Surrogate-model predictions

| Formula | Symmetry | Case | Method | Remark | Result |
|---|---|---|---|---|---|
| monoclinic ZrO2 | P21/c | nearest-neighbour configuration of the Cl-on-O substitution and the W-on-Zr substitution | ML-HSE06 | shallow levels aren't counted | ε(0/-1) referenced to the valence band edge 4.74 eV |
| LaAlO3 | - | interstitial Lu atoms, q = +3, rhombohedral | ML-r2SCAN | - | migration barrier 2.3 eV |
| monoclinic HfO2 | - | vacancy on the O sublattice adjacent to an interstitial Cu atom | ML-predicted HSE06 | - | binding energy of the complex formed via v_O(+2) + Cu_i(+2) → v_O–Cu_i(+4) -0.62 eV |
| diamond cubic Si | - | Ag on the Si sublattice directly beside an extra F atom between lattice sites | ML-estimated HSE06 | shallow levels aren't counted | ε(0/-1) above the valence band maximum 0.84 eV |
| GaAs | F-43m | migration of interstitial C, zinc-blende, charge -2 | surrogate HSE06 | - | diffusion barrier 1.12 eV |
| h-BN | P63/mmc | Ti substituting for B next to a Zr_B substitution | surrogate HSE06 | - | binding energy (positive if they attract) (Ti_B(-1) + Zr_B(-1) → Ti_B–Zr_B(-2)) 0.75 eV |
| diamond-cubic Ge | Fd-3m | Si_Ge-Te_Ge complex | surrogate HSE06 | - | complex binding energy for total charge +2 -0.08 eV |
| 4H-SiC | - | Cl_C-In_C pair | ML-HSE06 | - | energy lowering upon pairing, Cl_C(+3) + In_C(0) → Cl_C–In_C(+3) 0.42 eV |
| A-La2O3 | - | first-neighbour pair formed by K occupying one La site and Si substituting for La | estimated HSE06 | - | energy released by the reaction K_La(-2) + Si_La(+1) → K_La–Si_La(-1) 0.67 eV |
| bixbyite Y2O3 | - | one Ca atom in place of a host Y atom next to Ta at a site normally held by Y | surrogate HSE06 | shallow levels aren't counted | transition level for 0/-1 relative to the VBM 5.12 eV |
| zinc-blende ZnS | F-43m | As on S's site next to a vacancy of S | ML-HSE06 | - | fixed-charge binding energy for As_S(-1) + v_S(0) → As_S–v_S(-1) 0.38 eV |
| bixbyite In2O3 | Ia-3 | Mg_In-Sc_In complex | estimated HSE06 | shallow levels aren't counted | distance of the +1/0 level below the conduction band 1.97 eV |